Surrogate-model predictions for possibly hypothetical materials (not first-principles results).

When Mg3Nb4O12F2 [P-6] is calculated with ML-HSE06, the electronic contribution to the dielectric constant is 4.1. We ran ML-r2SCAN+U and HSE06 on ZnAg2MnV2O8 [P2_13] and found that its electronic contribution to the dielectric constant is 4.3. We ran ML-PBEsol+U on Cd2InIrO6 [C2/m] and found that its electronic contribution to the dielectric constant is 10. We ran ML-r²SCAN on Cs2NaAlCl6 [Fm-3m] and found that its electronic dielectric permittivity ε_el (r2SCAN meta-GGA) is 2.7. We ran ML-r2SCANh on Li7BiS6 [R3] and found that its electronic contribution to the dielectric constant is 4.6. We ran ML-r²SCAN on RbAu(SeO4)2 [P-1] and found that its electronic contribution to the dielectric constant is 3.2. We ran ML-r²SCAN on Be2Ga2O5 [Ima2] and found that its electronic contribution to the dielectric constant is 3.5. When C15H12Br2O3 [P-1] is calculated with ML-HSE06, on the structure from r2SCAN, the electronic contribution to the dielectric constant is 2.9. We ran ML-r²SCAN on Sr5VSi9N17 [Pmc2_1] and found that its electronic contribution to the dielectric constant is 4.8. When CaBa2O3 [Pnma] is calculated with ML-HSE06, the electronic contribution to the dielectric constant is 3.6. We ran ML-HSE06 on Cs6K4Fe5Se10 [P-1] and found that its electronic contribution to the dielectric constant is 4.2. When K2HgO2 [I4/mmm] is calculated with ML-r²SCAN, the electronic contribution to the dielectric constant is 3.0.